Approximate values: calculated results with some random noise added.

With approximate dielectric-dependent hybrid + spin-orbit coupling, the valence band step from the second layer to the first layer for the LaxY1−xInO3 (x = 0.5)/PbHfxTi1−xO3 (x = 0.75) heterojunction on La0.5Y0.5InO3(001) is -0.7 eV.
The approximate HSE06 + spin-orbit coupling data give the valence band step from the second layer to the first layer for InAs0.1875P0.8125/InAs0.4375P0.5625 on InP(001) as about -0.37 eV.
Property: valence band step from the second layer to the first layer; system: the InxGa1−xSb (x = 0.1875)/AlSb heterojunction on GaSb(001); approximate HSE06 + spin-orbit coupling value: 0.49 eV.
If you need the valence band step from the second layer to the first layer for the PbTiO3/KTaxNb1−xO3 (x = 0.5) heterojunction on PbTiO3(001), approximate dielectric-dependent hybrid + spin-orbit coupling gives about 1.32 eV.
The approximate HSE06 + spin-orbit coupling result for the valence band step from the second layer to the first layer of InAs0.75P0.25/GaSb on GaSb(110) is about -0.59 eV.
Evaluating the valence band step from the second layer to the first layer for the β-Al1.25In0.25Ga0.5O3/β-(AlxGa1−x)2O3 (x = 0.25) heterojunction on β-Ga2O3(−201) (remark: this method failed a lab check: barrier for holes) with approximate dielectric-dependent hybrid + spin-orbit coupling gives about 0.0 eV.
Here the valence band step from the second layer to the first layer for GaAs/In0.1875Al0.8125P on GaAs(110) is given by approximate HSE06 + spin-orbit coupling as about 0.9 eV.
For Zn0.1875Mg0.8125S0.1875Se0.8125/ZnS0.3125Se0.125Te0.5625 on InP(001), the valence band step from the second layer to the first layer at the approximate HSE06 + spin-orbit coupling level of theory is about -1.29 eV.
Modelling In0.4375Al0.5625P/In0.25Ga0.75As0.125P0.875 on GaAs(001) with approximate HSE06 + spin-orbit coupling, one finds that the valence band step from the second layer to the first layer is about -0.66 eV.
The table lists the approximate HSE06 + spin-orbit coupling valence band step from the second layer to the first layer for the In0.375Ga0.625As0.4375P0.5625/InxAl1−xP (x = 0.75) heterojunction on GaAs(001) as 0.36 eV.
Within the approximate dielectric-dependent hybrid + spin-orbit coupling approximation, the valence band step from the second layer to the first layer for the LaScO3/KNbO3 heterojunction on NdScO3(001) takes the value about 0.09 eV.
With approximate dielectric-dependent hybrid + spin-orbit coupling, the valence band step from the second layer to the first layer for the Sr0.5Pb0.5Zr0.25Ti0.75O3/PbZrO3 heterojunction on SrSnO3(001) is about -0.08 eV.
Note that the approximate dielectric-dependent hybrid + spin-orbit coupling valence band step from the second layer to the first layer for β-Al0.75In0.5Ga0.75O3/β-Al1.25In0.25Ga0.5O3 on β-Ga2O3(001) (remark: this method failed a lab check: barrier for holes) is about 0.56 eV.
When the MgS0.375Se0.0625Te0.5625/Zn0.0625Cd0.9375Se0.75Te0.25 heterojunction on GaSb(001) is treated with approximate HSE06 + spin-orbit coupling, the valence band step from the second layer to the first layer is -0.28 eV.
Modelling the InxAl1−xN (x = 0.125)/AlxGa1−xN (x = 0.9375) heterojunction on AlN(0001) (remark: this method failed a lab check: barrier for holes) with approximate HSE06 + spin-orbit coupling, one finds that the valence band step from the second layer to the first layer is 0.3 eV.
